Neural-network predictions for materials that may not exist (not simulated directly).

crystal; space group; functional; bulk modulus B [GPa]
Ca8Pt2Au; Cm; ML-DFT-r2SCAN; 31.2
tetragonal Al2FeMg; P4/mmm; ML-DFT-r2SCAN; 81
rhombohedral VBi2LiO6; R3; ML-DFT-r2SCAN; 64
monoclinic Cl2O5; P21/c; ML-DFT-r2SCAN; 8.4
orthorhombic Sn4ZnCa23O32; Cmmm; ML-DFT-PBEsol; 108
monoclinic Sc2Hf6LiC3N6; C2/c; ML-DFT-r2SCAN; 226
MgNiMo4O8; F-43m; ML-r2SCAN+U; 166
cubic TiZrRa2O6; Fm-3m; ML-DFT-r2SCAN; 168
rhombohedral LaThAl2Ge2Ir3; R3; ML-r2SCAN+rVV10; 140
Cr4As3; Cm; ML-DFT-r2SCAN; 74
rhombohedral Ti3NH4; R-3m; ML-DFT-PBEsol; 180
tetragonal Mg2S9Si2; I4/mcm; ML-DFT-r2SCAN; 29.0
rhombohedral In2Zn3S6; R-3m; ML-r2SCAN+rVV10; 50.4
trigonal Nb2CuNaS4; P3m1; ML-DFT-r2SCAN; 90
monoclinic Nb3Ti4Th2Li3O21; C2/c; ML-DFT-r2SCAN; 148
tetragonal TiC; I41/amd; ML-DFT-r2SCAN; 254
BaTa10W12B4; P4/mmm; ML-r2SCAN+rVV10; 190
orthorhombic AlReSc; Imma; ML-DFT-r2SCAN; 157
Y2Hf2Cu3PtO12; C2/m; ML-DFT-r2SCAN; 192
cubic Ge3Y2Si3O12; Ia-3d; ML-r2SCAN+U; 108
triclinic ZnCdMg3Ca2S7; P1; ML-DFT-r2SCAN; 56
Fe12VO4(AsO4)7; P1; ML-r2SCAN+U; 90
PdGaRhIn; Pmmm; ML-DFT-r2SCAN; 164
InGa3Nb12O36; P-1; ML-DFT-r2SCAN; 174
tetragonal Cu6In3Ge5Te16; I-42m; ML-r2SCAN+rVV10; 43.3
orthorhombic Co3Ca2O8; Pnma; ML-r2SCAN+U; 147
orthorhombic Al3Cu2NiLaSc2; Amm2; ML-DFT-r2SCAN; 93
tetragonal BeCd4Te5; I-4m2; ML-r2SCAN+rVV10; 44.6
trigonal Zn2SeS; P3m1; ML-r2SCAN+rVV10; 73
monoclinic Nb2Ta2FeLiO12; C2/m; ML-DFT-r2SCAN; 166
rhombohedral AgCs5Sb2; R-3m; ML-r2SCAN+rVV10; 13.7
triclinic Au3Pd2Ni2Al9Cs; P1; ML-DFT-r2SCAN; 54